Q: What does an ML model of a learned potential give for amorphous 43.2La₂O₃·40SiO₂·16.8Ta₂O₅?
A: The ρ is 5.8 g/cm³.

Q: What does ML-r2SCAN with HSE06's shift give for amorphous Te29Se71 (remark: a learned potential made the glass; this method failed a lab check)?
A: The estimated E_Tauc is 1.0 eV.

Q: What does ML-r2SCAN+U give for CoInF6 (P-1)?
A: The K0 is 26 GPa.

Q: What does ML-r²SCAN give for monoclinic Os₁₂Pt₅Ga (C2/m, No. 12)?
A: The enthalpy of formation is 0.0 eV per atom.

Task: estimate the ML-r2SCAN+rVV10 result for amorphous Zn49In30Ga21 oxide (remark: a learned potential made the glass).
Answer: ρ 5.9 g/cm³

Task: estimate the ML-HSE06 with spin–orbit coupling result for In0.25Ga0.75As0.6875Sb0.3125/In0.8125Al0.1875P on InP(001) (remark: this method failed a lab check).
Answer: ΔEv (In₀.₂₅Ga₀.₇₅As₀.₆₈₇₅Sb₀.₃₁₂₅ relative to In₀.₈₁₂₅Al₀.₁₈₇₅P) 0.8 eV

Q: What does ML-HSE give for a cubic IrScTe(110) slab (P2₁3, No. 198) (from the bulk band edges)?
A: The ionization energy is 3.9 eV.

Q: What does ML-r²SCAN give for amorphous Co₅₄Zr₂₄Ni₁₆W₆ (remark: a learned potential made the glass)?
A: The ΔEf is 0.0 eV per atom.

Q: What does ML-r2SCAN on a learned potential's paths give for Va_{C} migration in cubic TiC (Fm-3m, No. 225) (path: the easiest)?
A: The activation energy for migration is 4.4 eV.

Q: What does ML-RPBE give for a monoclinic Zr₁₉Si₂₀(010) slab (P2/c, No. 13)?
A: The NH₂ adsorption energy (RPBE) is -0.7 eV.

Task: estimate the ML-r2SCAN+rVV10 with HSE06 band edges result for In incorporated on the Cd sublattice in tetragonal ordered CdTe₀.₅Se₀.₅ (I-42d, No. 122) (remark: further charges may be stable).
Answer: trap level Et − Ev (1+/0) 1.5 eV

Q: What does ML-r²SCAN give for cubic NdB₆ (Pm-3m, No. 221)?
A: The K0 is 181 GPa.

Task: estimate the ML-r2SCAN with HSE06 band edges result for a RhTe/AlGaSb₂ (110) Schottky junction (remark: this method failed a lab check).
Answer: n-type Schottky barrier 0.5 eV

Task: estimate the ML-r²SCAN result for monoclinic La₂InRhO₆ (P2₁/c, No. 14).
Answer: electron band mass 1.6 m_0

Q: What does ML-r2SCAN+rVV10 give for a monoclinic Se₁₆H₁₂I₂O₅Pb(010) slab (C2/c, No. 15) (from the bulk band edges)?
A: The ionization energy is 5.6 eV.

Q: What does ML-HSE06 with spin-orbit coupling where it matters, over all directions give for cubic ordered ZnS₀.₁₂₅Se₀.₈₇₅ (F-43m, No. 216)?
A: The electron band mass is 0.15 m_0.

Q: What does ML-r2SCAN+rVV10 give for trigonal RbSe₃ (P3₁12, No. 151)?
A: The estimated VBM–CBM gap is 1.0 eV.

Task: estimate the ML-HSE result for Ga3AlN4 (Pmn21).
Answer: enthalpy of formation -0.8 eV per atom

Q: What does ML-r²SCAN give for monoclinic CsHgCrS₃ (Cc, No. 9)?
A: The estimated VBM–CBM gap is 1.3 eV.

Task: estimate the ML-r2SCAN+rVV10 result for an orthorhombic BeSiB₄(010) slab (Cmcm, No. 63).
Answer: work function Φ 4.8 eV

Task: estimate the ML-r²SCAN result for monoclinic NbW₂Mo₈ (C2/m, No. 12).
Answer: ωp 7.0 eV

Task: estimate the ML-r²SCAN result for a dilute Ti impurity in hexagonal Te (P6₃/mmc, No. 194).
Answer: solution energy E_sol (elemental solute reference) -1.8 eV

Q: What does ML-r2SCAN on a learned potential's paths give for Ni migration by the vacancy mechanism in SrNi5 (Pnma) (path: the easiest)?
A: The activation energy for migration is 1.1 eV.

Task: estimate the ML-HSE result for Nb2MgSnC (P4/mmm).
Answer: estimated VBM–CBM gap 0.0 eV

Q: What does ML-r2SCAN+rVV10 with HSE06 band edges give for the single-layer BiOCl/CoSi₂ (111) interface (remark: this method failed a lab check)?
A: The n-type Schottky barrier is 0.2 eV.

Task: estimate the ML-r²SCAN result for the (001) surface of ScPdGe (Pnma).
Answer: work function Φ 3.9 eV

Task: estimate the ML-r²SCAN result for a hexagonal BaAg₅(11-21) slab (P6/mmm, No. 191).
Answer: work function Φ 3.2 eV

Task: estimate the ML model of a dielectric-dependent hybrid with spin–orbit coupling result for a NaSbO₃/SrTi₀.₂₅Ge₀.₇₅O₃ heterostructure, (001) orientation, at the in-plane lattice constant of SrTiO₃ (remark: this method failed a lab check).
Answer: ΔEc (SrTi₀.₂₅Ge₀.₇₅O₃ relative to NaSbO₃) 1.8 eV

Q: What does ML-r²SCAN give for a-HfO₂ covered by crystalline Ti₃AlC₄ (remark: a learned potential made the glass)?
A: The ideal work of separation with unrelaxed surfaces is 3.6 J/m^2.

Task: estimate the ML-HSE result for tetragonal MgCd₂ZnS₄ (I-42m, No. 121).
Answer: estimated VBM–CBM gap 2.9 eV

Task: estimate the ML-r2SCANh result for monoclinic GdIn₃S₆ (P2₁/m, No. 11).
Answer: εs 20

Q: What does ML-r2SCAN+rVV10 give for Fm-3m TaN(100) on Fm-3m ThO2(111) (remark: this method failed a lab check)?
A: The work per unit area to separate the interface into two free surfaces is 1.5 J/m^2.